1. YbMnTlFe<sub>2</sub>Co (Amm2): ML-DFT (r2SCAN) plasma energy 2.84 eV
2. Ti<sub>2</sub>Ni<sub>3</sub>Pb<sub>6</sub>S<sub>16</sub> (Cm): ML-DFT (r2SCAN) plasma energy 0.54 eV
3. Sc3TiPt4 (Im-3m): ML-DFT (r2SCAN) plasma energy 5.96 eV
4. Cs<sub>2</sub>AuHg (Amm2): ML-DFT (r2SCAN) plasma energy 2.87 eV
5. Cu<sub>3</sub>Ni<sub>3</sub>AgPd<sub>2</sub>Pt<sub>9</sub> (P4/mmm): ML-DFT (r2SCAN) plasma energy 5.53 eV
6. CuNiPd2O2 (P63/mmc): ML-r2SCAN, from the Fermi surface ⟨ω<sub>p</sub>⟩ 3.28 eV
7. Tc<sub>5</sub>Si<sub>3</sub> (P6<sub>3</sub>/mcm): ML-DFT (r2SCAN) plasma energy 2.64 eV
8. Sr3Ag2 (I4/mmm): ML-DFT (r2SCAN) plasma energy 4.21 eV
9. LaPd<sub>2</sub> (Fd-3m): ML-DFT (r2SCAN) plasma energy 3.12 eV
10. Hf<sub>9</sub>In<sub>2</sub>Ga<sub>3</sub>Bi<sub>4</sub>Sb<sub>3</sub>Pt<sub>6</sub> (P-62m): ML-DFT (r2SCAN) plasma energy 2.12 eV
11. NiPdSi<sub>2</sub> (Pmc2<sub>1</sub>): ML-r2SCAN+rVV10 plasma energy 5.09 eV
12. Co<sub>2</sub>AuGa (P4/nmm): ML-DFT (r2SCAN) plasma energy 5.74 eV